Sr$_3$Ga$_2$Si$_3$ (space group Cmcm) by ML-r²SCAN => reflectivity at 650 nm 39.0 %
La11SbSe4S3N2 (space group P4/mmm) by ML-r²SCAN => reflectivity at 650 nm 27.8 %
tetragonal YMn₂Si₂S (space group P4/mmm) by ML-r²SCAN => reflectivity at 650 nm 47.2 %
Ti$_3$C$_2$S (space group P6$_3$/mmc) by ML-r²SCAN => reflectivity at 650 nm 50.0 %
Ir2Ag4B5 (space group C2/m) by ML-r²SCAN => reflectivity at 650 nm 49.0 %
CaCu$_3$Ga$_2$ (space group I4/mmm) by ML-r²SCAN => reflectivity at 650 nm 70.4 %
ZnSr$_2$SiO (space group P4/mmm) by ML-r2SCAN+rVV10 => reflectivity at 650 nm 38.3 %
Mg4Cr33Mo16Pt15 (space group C2) by ML-r²SCAN => reflectivity at 650 nm 59.6 %
NiRhAgAu (space group F-43m) by ML-r²SCAN => reflectivity at 650 nm 66.0 %
Ti$_2$TaPd (space group P4/mmm) by ML-r²SCAN => reflectivity at 650 nm 64.1 %
La$_2$NiAu$_4$Al$_3$ (space group P-4m2) by ML-r²SCAN => reflectivity at 650 nm 60.8 %
MnRh$_4$Sn$_6$ (space group I-42m) by ML-r²SCAN => reflectivity at 650 nm 46.7 %